These calculated values have been blurred a little, so none is exact.

For the interface of Si0.5Ge0.5 on Ge(001) (remark: the alloy is an ordered stand-in), the valence band offset (Si0.5Ge0.5 less Ge) at the approximate DFT-HSE06 level of theory is -0.30 eV.
The approximate HSE06 with spin–orbit coupling value of the shift of the electron barrier for substitutional B on Si site 1 (1 Ge and 3 Si neighbors) in layer 3 of the a-Ti0.50(Si,Ge)0.50/Si0.5Ge0.5 interface (sample 13) is 0.3 eV.
If approximate DFT-HSE06 is used for a F self-interstitial complexed with a substitutional Na impurity at the Ca site in alpha-CaF2, the resulting binding energy (positive if they attract) (between neutral defects) is 0.5 eV.
Going by approximate DFT-r2SCAN, the transition level above valence band (+3/+1) for the O interstitial complexed with C on the Si site in 4H-SiC (remark: C_Si–O_i(+3) can rearrange into a lower defect; the host may rearrange around C_Si–O_i(+3); C_Si–O_i(+1) can rearrange into a lower defect; C_Si–O_i can rearrange into a lower defect) should be about -0.5 eV.
